Ti4Nb4Rh in I4/mmm was studied in ML-DFT-r2SCAN, where its predicted energy gap equals 0.00 eV.